Machine-learning estimates, not calculations

When Mn migration by the interstitial mechanism in GeO2 in P42/mnm (rutile, charge +3) is calculated with ML-estimated HSE06, the migration barrier is 0.85 eV.
We ran ML-predicted r²SCAN on Mn hopping between interstitial positions in β-gallium oxide in C2/m, monoclinic (charge state +4) and found that its migration barrier is 1.26 eV.
We ran estimated HSE06 on vacancy-assisted diffusion of substitutional S on O sites in garnet YAG in Ia3̄d, cubic (charge state 0) and found that its migration barrier is 3.72 eV.
We ran ML-estimated r²SCAN on Hf hopping between interstitial positions in rhombohedral lanthanum aluminate in R3̄c, rhombohedral (charge state +4) and found that its migration barrier is 2.33 eV.
We ran estimated HSE06 on Co hopping between interstitial positions in monoclinic hafnium oxide in P2₁/c, monoclinic (charge state +3) and found that its migration barrier is 3.78 eV.
We ran ML-estimated r²SCAN on Pd hopping between interstitial positions in zircon-type ZrSiO₄ in I4₁/amd, tetragonal (charge state 0) and found that its migration barrier is 0.12 eV.
We ran surrogate r²SCAN on vanadium hopping between interstitial positions in aluminum nitride (charge state +1) and found that its migration barrier is 2.25 eV.
We ran surrogate r²SCAN on vacancy-assisted diffusion of substitutional C on O sites in zircon-type hafnium silicate in I4₁/amd, tetragonal (charge state +2) and found that its migration barrier is 2.27 eV.